Surrogate-model predictions

Task: estimate the ML-predicted r2SCAN+rVV10 result for a film of RuAl(110) on B-terminated ScB2(11−21) (remark: this method has passed no lab check, and failed one on pairs that react).
Answer: work of separation 4.19 J/m²

Task: estimate the ML-predicted r2SCAN+rVV10 result for YIr2(100) deposited on Ti5Te4(110).
Answer: work of separation 2.01 J/m²

Q: What does ML-predicted r2SCAN+rVV10 give for K2O(111) deposited on PbSe(111)?
A: The work of separation is 0.76 J/m².

Task: estimate the ML-predicted r2SCAN+rVV10 result for Y3Ge5(001) deposited on HfIr3(100).
Answer: work of separation 5.56 J/m²

Q: What does ML-predicted r2SCAN+rVV10 give for YNi2(111) deposited on Sb2Te3(0001) (remark: this method failed a lab check: work of separation)?
A: The work of separation is 2.03 J/m².

Task: estimate the ML-predicted r2SCAN+rVV10 result for Fe3O4(111) deposited on Pd2B(101).
Answer: work of separation 2.01 J/m²

Q: What does ML-predicted r2SCAN+rVV10 give for Pnma Sr2Sn(001) on R-3m B6O(10-11)?
A: The work of separation is 2.12 J/m².

Task: estimate the ML-predicted r2SCAN+rVV10 result for CoSn2(110) deposited on TmIn3(110).
Answer: work of separation 1.97 J/m²

Task: estimate the ML-predicted r2SCAN+rVV10 result for ZrGe(110) deposited on Nb4AlC3(0001).
Answer: work of separation 3.37 J/m²

Q: What does ML-predicted r2SCAN+rVV10 give for YZn(110) deposited on HfMo2(110)?
A: The work of separation is 3.21 J/m².

Q: What does ML-predicted r2SCAN+rVV10 give for a film of Re(0001) on SrHfO3(001) (remark: this method failed a lab check: a work of adhesion's change between two substrates)?
A: The work of separation is 1.62 J/m².

Task: estimate the ML-predicted r2SCAN+rVV10 result for tetragonal MoO2(100) deposited on AgScO2(0001) (remark: this method failed a lab check: work of separation).
Answer: work of separation 0.99 J/m²

Q: What does ML-predicted r2SCAN+rVV10 give for PdSb2(111) deposited on Ti3SiC2(0001)?
A: The work of separation is 3.43 J/m².

Task: estimate the ML-predicted r2SCAN+rVV10 result for Cu(111) deposited on AlTaO4(010) (remark: this method failed a lab check: work of separation).
Answer: work of separation 1 J/m²

Task: estimate the ML-predicted r2SCAN+rVV10 result for YbSi2(10-11) deposited on Hf5Te4(110).
Answer: work of separation 1.09 J/m²

Q: What does ML-predicted r2SCAN+rVV10 give for tetragonal YSi2(001) deposited on La2TiO5(100) (remark: this method failed a lab check: work of separation)?
A: The work of separation is 1.51 J/m².

Q: What does ML-predicted r2SCAN+rVV10 give for Fm-3m Pd(100) on Cmcm ZrSi2(010)?
A: The work of separation is 4.95 J/m².

Q: What does ML-predicted r2SCAN+rVV10 give for NbRuSb(100) deposited on HfS2(0001)?
A: The work of separation is 1.09 J/m².

Q: What does ML-predicted r2SCAN+rVV10 give for MoB(001) deposited on Bi2GeTe4(0001) (remark: this method failed a lab check: work of separation)?
A: The work of separation is 0.83 J/m².

Q: What does ML-predicted r2SCAN+rVV10 give for cubic TaN(100) deposited on MoC(10-10)?
A: The work of separation is 4.55 J/m².

Q: What does ML-predicted r2SCAN+rVV10 give for SrGa2Te4(010) deposited on NaLuS2(0001)?
A: The work of separation is 0.81 J/m².

Q: What does ML-predicted r2SCAN+rVV10 give for Ta5N6(0001) deposited on YPt2(111)?
A: The work of separation is 4.19 J/m².

Q: What does ML-predicted r2SCAN+rVV10 give for PtGe(011) deposited on Ge(111) (remark: this method failed a lab check: work of separation)?
A: The work of separation is 1.86 J/m².

Task: estimate the ML-predicted r2SCAN+rVV10 result for V3Ge(100) deposited on Ta(100).
Answer: work of separation 4.9 J/m²